tetragonal Ti5Se4(100) on orthorhombic BaMgF4(010), fit 2 / ML-r2SCAN+rVV10 (remark: this method failed a lab check) / work of separation 0.30 J/m^2
InAs1−xPx (x = 0.6875)–GaAs1−xSbx (x = 0.3125) heterointerface, strained to InP (001) / ML-HSE06 + spin-orbit coupling (remark: this method failed a lab check) / CBO (GaAs0.6875Sb0.3125 relative to InAs0.3125P0.6875) 0.14 eV
TiLaAsO6 (0001) surface (space group P-31c), from the bulk band edges / ML-hybrid DFT (HSE06) / ionization energy 5.54 eV
SrxCa1−xSnO3 (x = 0.5)–KTaxNb1−xO3 (x = 0.25) heterointerface, strained to SrSn0.5Ti0.5O3 (001) / an ML model of a dielectric-dependent hybrid + spin-orbit coupling (remark: this method failed a lab check) / CBO (KTa0.25Nb0.75O3 relative to Sr0.5Ca0.5SnO3) -1.02 eV